Calculated results with some random noise added

approximate HSE06 gives the V_O defect and a vacancy left by a missing O atom on neighbouring sites in bixbyite Sc2O3 a transition level above valence band (+4/+3) of 3.39 eV.
approximate HSE06 predicts that a Mg_Al substitution next to N on the O site in rhombohedral LaAlO3 has a (+4/+3) level measured from the valence band maximum of 0.19 eV.
approximate HSE06 gives a vacancy of Sn next to interstitial H in rutile SnO2 (remark: v_Sn–H_i can rearrange into a lower defect) a location of ε(-2/-3) above the valence band edge of 1.77 eV.
approximate HSE06 predicts that Y on Ca's site in fluorite CaF2 (remark: the host may rearrange around Y_Ca(-1)) has a thermodynamic charge transition level (+1/-1) from the valence band of 9.01 eV.